This document contains no calculations or measurements, only machine-learned estimates of what each named method would give. Some random noise has been added.

For a vacancy with one Bi and two Ga on neighbouring lattice sites in Si (Fd-3m) (remark: all defects neutral), ML-predicted HSE06 gives the total binding energy as 4.76 eV.
We report the ML-predicted HSE06 pairwise binding energy for one Au atom in an interstitial position and interstitial W in adjacent positions in the SiGe, ordered as zinc blende (the real alloy is random) lattice (remark: all defects neutral) as 0.5 eV.
The table lists the ML-predicted HSE06 defect-pair binding energy for the nearest-neighbour configuration of a single Fe interstitial and a single Fe atom replacing Ge in SiGe, ordered as zinc blende (the real alloy is random) (remark: all defects neutral) as about 2.1 eV.
Next is a pair of adjacent defects in germanium comprising a single Sr atom replacing Ge and W at an interstitial site (remark: all defects neutral), where ML-predicted HSE06 puts the defect-pair binding energy at 2.29 eV.
Modelling Si (Fd-3m) containing Na occupying one Si site and Au occupying one Si site as nearest neighbours with ML-predicted HSE06, one finds that the binding energy (separated minus paired, all defects neutral) is 1.58 eV.
The ML-predicted HSE06 value of the binding energy (cost of moving the two defects far apart, all species neutral) for the S_Ge substitutional defect in the first coordination shell of interstitial H in germanium is about 1.92 eV.
With exchange and correlation described by ML-predicted HSE06, the binding energy for a pair of adjacent defects in silicon comprising Cu on a host lattice site and Zn at a site normally held by Si (remark: all defects neutral) is 1.25 eV.
The ML-predicted HSE06 number for the pair binding strength (energy by which the neutral pair lies below its separate neutral constituents) of the Ni_Si substitutional defect adjacent to one P atom in place of a host Si atom in silicon is 2.07 eV.
Our ML-predicted HSE06 estimate of the complex binding energy (sum of the two neutral formation energies minus that of the neutral pair) for an interstitial C atom next to N at an interstitial site in SiGe, ordered as zinc blende (the real alloy is random) is 2.43 eV.
Method: ML-predicted HSE06; property: binding energy (drop in energy from two distant neutral defects to one neutral pair); structure: La occupying one Si site in the first coordination shell of the Al interstitial in SiGe; value: about 2.5 eV.
For Mn substituting for Ge adjacent to Br at a site normally held by Si in SiGe (F-43m), the ML-predicted HSE06 pair dissociation energy (energy needed to split the neutral pair into isolated neutral defects) is about 1.57 eV.
Turning to the nearest-neighbour configuration of the Sb-on-Si substitution and the P-on-Si substitution in Si, the ML-predicted HSE06 binding energy (cost of moving the two defects far apart, all species neutral) amounts to 0.4 eV.
